Estimates for ideal, clean interfaces

Within ML-estimated r2SCAN+rVV10, P63/mmc Er(0001) on P63mc ZnO(10-10) (remark: this method failed a lab check: work of separation) is found to have an ideal work of separation of 3.04 J m-2. P213 PdGa(100) on Fm-3m Rh(100) was studied in ML-estimated r2SCAN+rVV10, where its ideal work of separation equals 3.68 J m-2. the cubic iron(II,III) oxide (111)/cubic HoTl(111) interface was studied in ML-estimated r2SCAN+rVV10, where its ideal work of separation equals 3 J m-2. barium(110) on top of W-terminated ditungsten boride (001) was studied in ML-estimated r2SCAN+rVV10 (remark: this method has passed no lab check, and failed one on pairs that react), where its ideal work of separation equals 2.1 J m-2. Within ML-estimated r2SCAN+rVV10, Pt₃Sn(111) on top of scandium phosphate (100) (remark: this method failed a lab check: a work of adhesion's change between two substrates) is found to have an ideal work of separation of 0.54 J m-2. Within ML-estimated r2SCAN+rVV10, P63/mmc AuSn(10-11) on P6/mmm LaZn5(11-21) is found to have an ideal work of separation of 2.23 J m-2. Within ML-estimated r2SCAN+rVV10, the tetragonal Nb₅Se₄(110)/rutile ruthenium dioxide (101) interface is found to have an ideal work of separation of 2.08 J m-2. Within ML-estimated r2SCAN+rVV10, the tetragonal dimolybdenum boride (001)/β-NaN₃(011̄2) interface (remark: this method failed a lab check: work of separation) is found to have an ideal work of separation of 0.94 J m-2.